According to ML-r2SCAN+rVV10, the interface between Rh(111) and Zr-terminated 211 MAX-type Zr2SnC(0001) (remark: this method failed a lab check) has a work of separation W_sep of 5.62 J/m².
At the ML-HSE level, CuSeO4 (No. 62) shows an optical permittivity ε_opt of 3.37.
According to ML-r2SCAN+rVV10, Pt8Ge (No. 139) has a formation energy per atom of -0.10 eV/atom.
According to ML-r2SCAN+rVV10 with HSE06 band edges, R-3c Al2O3(0001) on F-43m ZnS(110) has a valence band step from ZnS to Al2O3 of -1.80 eV.